Estimates, from a fitted model

Columns: ML-estimated energy gap [eV]; ML-estimated volume per atom [Å³]; ML-estimated shear modulus [GPa]; ML-estimated modulus of compression [GPa]; ML-estimated microhardness [HV]
WEu2O6 3.41 13.00 64 141 800
SrTi0.7Zr0.3O3 3.28 12.44 101 158 1000
Rb0.08Cs0.92VO3 2.99 19.13 12.5 25.7 220
GaScBa2O5 4.64 15.78 52 107 678
FeCoO2 2.52 10.51 57 164 513
ZnCa2P2 1.85 22.4 37.9 59 527
CdNa2K4Se4 2.65 30.1 11.2 22.7 80
Ag3SBr0.24I0.76 1.03 23.2 10.8 44.0 57